Formula; Theory; Remark; Barrier height for holes going from GaAs to In0.4375Al0.375Ga0.1875P [eV]
interface of gallium arsenide with In0.4375Al0.375Ga0.1875P on a (001) AlSb substrate; ML-HSE06+SOC; this method failed a lab check; 0.55